Estimates, from a fitted model

# ML-estimated thermal conductivity [W/(cm K)]; ML-estimated mean atomic volume [Å³]; ML-estimated Debye temperature θ_D [K]
BrPtSb6 | 0.0137 29 190
Zn0.84Cd0.16Te (zinc cadmium telluride) [F-43m, No. 216] | 0.0370 29 210
In7AlSb8 | 0.0466 33 210
TiLiVO5 (titanium lithium vanadium oxide) | 0.0318 11.7 550
Sc0.97Nd0.03BO3 | 0.158 10.3 690
Li2CaSnSi2O7F2 | 0.0185 11.6 530
Cs-Sm-Bi compound Cs3SmBi2 | 0.0060 48 99
Ba3Ti2O7 (barium titanium oxide) | 0.0155 15.0 370
Sc2GeTe | 0.074 23 330
Pr5Al2Sb6 (praseodymium aluminum antimonide) | 0.0450 30 240
Zr0.42Ti0.58CoSb [F-43m] | 0.130 17.7 400
Yb0.02MgSiP0.04N1.96O0.03 [Pna21] | 0.159 10.9 860
ZrHgS3 (zirconium mercury sulfide) | 0.0124 23 210
KIn5S8 | 0.0166 23 230
BeAl1.99Cr0.01O4 (beryllium aluminum chromium oxide) | 0.312 8.1 1100
Gd1.92Sn0.08O3.026 | 0.0349 15.4 380
CrGeS [Pca21] | 0.0277 16.1 390
Na2Y2Cd4STe7 | 0.0066 30 170
Hf2MgIr5 | 0.189 15.8 300
BaMnH6O5 | 0.0150 10.0 330
YbIn2Sb2 | 0.0203 30 190
Bi-Ni-Pt compound BiNiPt | 0.106 17.4 190
CrGe2 (chromium germanide) | 0.0387 14.4 470
KLaW2N2O11 | 0.0164 14.3 280